Crystal; Symmetry; Theory; Absorption of a small sphere in water (700 to 1350 nm) [μm²/μm³]
Ho3Ag4Ge4; Immm; ML-DFT-r2SCAN; 5.35